Surrogate-model predictions for materials that may not exist

ML-r2SCAN + SOC run on Ge12H8MoO2P6 (space group C2/c, No. 15) finished: valence spin splitting coefficient α = 0.000 eV Å
ML-r2SCAN + SOC run on Sr2SiF8 (space group C2/m) finished: valence spin splitting coefficient α = 0.000 eV Å
ML-r2SCAN + SOC run on BaF10Ge2 (space group C2/c, No. 15) finished: valence spin splitting coefficient α = 0.000 eV Å
ML-r2SCAN + SOC run on Ca2Lu2MgO12Ti3 (space group R-3m, No. 166) finished: valence spin splitting coefficient α = 0.000 eV Å
ML-r2SCAN + SOC run on AcKO8Te2 (space group P-3m1, No. 164) finished: valence spin splitting coefficient α = 0.000 eV Å
ML-r2SCAN + SOC run on Hg3Na2S4 (space group Pbca, No. 61) finished: valence spin splitting coefficient α = 0.000 eV Å
ML-r2SCAN + SOC run on ScIn2GaF6 (space group R-3) finished: valence spin splitting coefficient α = 0.000 eV Å
ML-r2SCAN + SOC run on Bi3DyO13PbSi3 (space group P6_3, No. 173) finished: valence spin splitting coefficient α = 0.097 eV Å
ML-r2SCAN + SOC run on NaLiPbF6 (space group P-31c) finished: valence spin splitting coefficient α = 0.000 eV Å
ML-r2SCAN + SOC run on O12Sb5Sm3 (space group I-43m, No. 217) finished: valence spin splitting coefficient α = 0.065 eV Å
ML-r2SCAN + SOC run on I6Li2O18Sn (space group R-3, No. 148) finished: valence spin splitting coefficient α = 0.000 eV Å
ML-r2SCAN + SOC run on C14H18Cl2N2Cd (space group P-1, No. 2) finished: valence spin splitting coefficient α = 0.000 eV Å
ML-r2SCAN + SOC run on Ag2MgO2 (space group Ibam, No. 72) finished: valence spin splitting coefficient α = 0.000 eV Å
ML-r2SCAN + SOC run on AlAs4CsSi3 (space group P2, No. 3) finished: valence spin splitting coefficient α = 0.149 eV Å
ML-r2SCAN + SOC run on La2N4SrTi (space group Cmcm, No. 63) finished: valence spin splitting coefficient α = 0.000 eV Å
ML-r2SCAN + SOC run on KBa2Nb3O10 (space group P4/mmm) finished: valence spin splitting coefficient α = 0.000 eV Å
ML-r2SCAN + SOC run on Ba2MgUO6 (space group R-3) finished: valence spin splitting coefficient α = 0.000 eV Å
ML-r2SCAN + SOC run on AgCl5KY (space group C2/c, No. 15) finished: valence spin splitting coefficient α = 0.000 eV Å
ML-r2SCAN + SOC run on ClCr2O4Y (space group P2_1/c, No. 14) finished: valence spin splitting coefficient α = 0.000 eV Å
ML-r2SCAN + SOC run on potassium tin tribromide (KSnBr3) (space group R3c, No. 161) finished: valence spin splitting coefficient α = 0.408 eV Å
ML-r2SCAN + SOC run on B4BaO12Pt2Sr (space group P2_1, No. 4) finished: valence spin splitting coefficient α = 0.155 eV Å
ML-r2SCAN + SOC run on Ba4O15Sn5Sr (space group Pm, No. 6) finished: valence spin splitting coefficient α = 0.070 eV Å
ML-r2SCAN + SOC run on Ca3SnCl8 (space group R-3m) finished: valence spin splitting coefficient α = 0.000 eV Å
ML-r2SCAN + SOC run on C16H14Cl2N2Y2 (space group P-1, No. 2) finished: valence spin splitting coefficient α = 0.000 eV Å
ML-r2SCAN + SOC run on I4InKTl2 (space group P2/m, No. 10) finished: valence spin splitting coefficient α = 0.000 eV Å
ML-r2SCAN + SOC run on Rb2HgCdCl6 (space group Fm-3m) finished: valence spin splitting coefficient α = 0.000 eV Å
ML-r2SCAN + SOC run on In3Na2Sb3 (space group Pnma, No. 62) finished: valence spin splitting coefficient α = 0.000 eV Å
ML-r2SCAN + SOC run on C18H16Ge4Fe (space group C2/c) finished: valence spin splitting coefficient α = 0.000 eV Å
ML-r2SCAN + SOC run on Na2KAlH6 (space group C2) finished: valence spin splitting coefficient α = 0.057 eV Å
ML-r2SCAN + SOC run on AsBr6HgK (space group P312, No. 149) finished: valence spin splitting coefficient α = 0.254 eV Å
ML-r2SCAN + SOC run on AgS3Br (space group Pmna) finished: valence spin splitting coefficient α = 0.000 eV Å
ML-r2SCAN + SOC run on KSiF5 (space group Imm2) finished: valence spin splitting coefficient α = 0.059 eV Å